cubic TaNbMoAl (space group F-43m, no. 216) by ML-r2SCAN -> interband contribution to ε_2 at 1.25 eV 36.6
tetragonal BaSc4Co5 (space group P4/mmm, no. 123) by ML-r2SCAN -> interband contribution to ε_2 at 1.25 eV 21.4
orthorhombic Sr3Ni6Zn5 (space group Immm, no. 71) by ML-r2SCAN -> interband contribution to ε_2 at 1.25 eV 27.6
trigonal Al7Cr7Sn12Ge4 (space group P321, no. 150) by ML-r2SCAN -> interband contribution to ε_2 at 1.25 eV 37.5
orthorhombic Mg5In (space group Cmmm, no. 65) by ML-r2SCAN -> interband contribution to ε_2 at 1.25 eV 41.8
Sr2RhSn (space group P21/m) by ML-r2SCAN -> interband contribution to ε_2 at 1.25 eV 16.3
tetragonal Y2HfCo4Si3 (space group P-4m2, no. 115) by ML-r2SCAN -> interband contribution to ε_2 at 1.25 eV 24.6
tetragonal Sr3Fe2 (space group P4/mbm, no. 127) by ML-r2SCAN -> interband contribution to ε_2 at 1.25 eV 19.7
tetragonal Ta5Co4Cu (space group P4/mmm, no. 123) by ML-r2SCAN -> interband contribution to ε_2 at 1.25 eV 27.0
tetragonal Sr2K7Cu (space group P-4m2, no. 115) by ML-r2SCAN -> interband contribution to ε_2 at 1.25 eV 5.81
hexagonal La4AlGeN2 (space group P-6m2, no. 187) by ML-r2SCAN -> interband contribution to ε_2 at 1.25 eV 21.3
tetragonal Ta4Nb3Zn (space group P4/mmm, no. 123) by ML-r2SCAN -> interband contribution to ε_2 at 1.25 eV 33.8
CaYPd2Al4 (space group Amm2) by ML-r2SCAN -> interband contribution to ε_2 at 1.25 eV 21.0
rhombohedral Ba2Pt6GeCa (space group R-3m, no. 166) by ML-r2SCAN -> interband contribution to ε_2 at 1.25 eV 20.5
cubic PrB6 (space group Pm-3m, no. 221) by ML-r2SCAN -> interband contribution to ε_2 at 1.25 eV 0.584
orthorhombic In2Cu3Pd3Se4 (space group Pmm2, no. 25) by ML-r2SCAN -> interband contribution to ε_2 at 1.25 eV 14.8